{"formula": "V4InGeC2", "sg": "P-6m2", "xc": "ML-r2SCAN", "ε2^inter(0.75 eV)": 43}
{"formula": "intermetallic La2NiPdRh4", "sg": "Amm2, orthorhombic", "xc": "ML-r2SCAN", "ε2^inter(0.75 eV)": 53}
{"formula": "intermetallic Ir3Al11", "sg": "Immm, orthorhombic", "xc": "ML-r2SCAN", "ε2^inter(0.75 eV)": 27}
{"formula": "Ge8Pd2Sc2Ta3Zr3", "sg": "I4/mcm, tetragonal", "xc": "ML-r2SCAN", "ε2^inter(0.75 eV)": 42}
{"formula": "Au7Ca4Cu2GaV2", "sg": "Fmmm, orthorhombic", "xc": "ML-r2SCAN", "ε2^inter(0.75 eV)": 46}
{"formula": "Fe6Ga6InNdScSn4", "sg": "Immm, orthorhombic", "xc": "ML-r2SCAN", "ε2^inter(0.75 eV)": 45}
{"formula": "Li2AgAu", "sg": "Fm-3m", "xc": "ML-r2SCAN", "ε2^inter(0.75 eV)": 42}
{"formula": "intermetallic CaAg2Al6", "sg": "Immm, orthorhombic", "xc": "ML-r2SCAN", "ε2^inter(0.75 eV)": 29}
{"formula": "BGaSi2W4", "sg": "P42/n, tetragonal", "xc": "ML-r2SCAN", "ε2^inter(0.75 eV)": 41}
{"formula": "MnSn2Si2", "sg": "I4/mmm", "xc": "ML-r2SCAN", "ε2^inter(0.75 eV)": 50}
{"formula": "Y4GaN (yttrium gallium nitride)", "sg": "P2/m, monoclinic", "xc": "ML-r2SCAN", "ε2^inter(0.75 eV)": 27}
{"formula": "Al3PdRu2Sn3", "sg": "P-4m2", "xc": "ML-r2SCAN", "ε2^inter(0.75 eV)": 24}
{"formula": "Ca3Se11 (calcium selenide)", "sg": "Immm, orthorhombic", "xc": "ML-r2SCAN", "ε2^inter(0.75 eV)": 23}
{"formula": "Sr4Mg6SiGe7Rh2", "sg": "C2", "xc": "ML-r2SCAN", "ε2^inter(0.75 eV)": 30}
{"formula": "FeCu4Rh4", "sg": "Pma2", "xc": "ML-r2SCAN", "ε2^inter(0.75 eV)": 71}
{"formula": "intermetallic VCr2Al", "sg": "P42/mmc, tetragonal", "xc": "ML-r2SCAN", "ε2^inter(0.75 eV)": 43}
{"formula": "intermetallic In30Co3Os2Pd10", "sg": "P6/mmm, hexagonal", "xc": "ML-r2SCAN", "ε2^inter(0.75 eV)": 64}
{"formula": "intermetallic Ca2Ta5Ir5Pd8", "sg": "P4/mmm, tetragonal", "xc": "ML-r2SCAN", "ε2^inter(0.75 eV)": 34}
{"formula": "intermetallic Ga2Fe2Zn", "sg": "Immm, orthorhombic", "xc": "ML-r2SCAN", "ε2^inter(0.75 eV)": 32}
{"formula": "intermetallic TiTa4Ir5", "sg": "P4/mmm, tetragonal", "xc": "ML-r2SCAN", "ε2^inter(0.75 eV)": 23}
{"formula": "Ba2Cu6Hf4Ni3Ru9", "sg": "Pmmm, orthorhombic", "xc": "ML-r2SCAN", "ε2^inter(0.75 eV)": 46}
{"formula": "intermetallic Y2Mn2Ga6Co", "sg": "Cmmm, orthorhombic", "xc": "ML-r2SCAN", "ε2^inter(0.75 eV)": 40}
{"formula": "Br2O6SrY", "sg": "P-6m2, hexagonal", "xc": "ML-r2SCAN", "ε2^inter(0.75 eV)": 0.6}
{"formula": "Ni12IrB5 (nickel iridium boride)", "sg": "Immm, orthorhombic", "xc": "ML-r2SCAN", "ε2^inter(0.75 eV)": 76}
{"formula": "Rh5Ga4Ge (rhodium gallium germanide)", "sg": "P4/mmm, tetragonal", "xc": "ML-r2SCAN", "ε2^inter(0.75 eV)": 31}
{"formula": "intermetallic EuBi3", "sg": "Pm-3m, cubic", "xc": "ML-r2SCAN", "ε2^inter(0.75 eV)": 98}
{"formula": "intermetallic Ca2Pd2Al", "sg": "Fdd2, orthorhombic", "xc": "ML-r2SCAN", "ε2^inter(0.75 eV)": 61}
{"formula": "intermetallic MgHfGa4", "sg": "F-43m, cubic", "xc": "ML-r2SCAN", "ε2^inter(0.75 eV)": 57}
{"formula": "intermetallic MgRu2In", "sg": "Fm-3m, cubic", "xc": "ML-r2SCAN", "ε2^inter(0.75 eV)": 27}
{"formula": "Rh3CuN4 (rhodium copper nitride)", "sg": "Pmmm, orthorhombic", "xc": "ML-r2SCAN", "ε2^inter(0.75 eV)": 40}
{"formula": "CaPdRuO6 (calcium palladium ruthenium oxide)", "sg": "P312, trigonal", "xc": "ML-r2SCAN", "ε2^inter(0.75 eV)": 3.7}
{"formula": "SrPtSi2 (strontium platinum silicide)", "sg": "Cmcm, orthorhombic", "xc": "ML-r2SCAN", "ε2^inter(0.75 eV)": 28}